Crystal, Space group, System, Functional, Result
K₂P₂S₆(112) surface, Immm, -, ML-RPBE, adsorption energy of N by RPBE 2.02 eV
Rh4SnYTe2, P2/m, -, ML-r2SCAN+rVV10, bulk modulus 135 GPa
Lu2Cr5As3Pd3O22, P42nm, -, ML-r2SCAN+U and PBEsol+U, static permittivity 17.2
CuLi₃Si₂Te₆, P1, temperature: 300, ML-r2SCAN+rVV10, mean lattice thermal conductivity with one isotope of each element at 300 K by the Boltzmann equation in r2SCAN 1.95 W/(m K)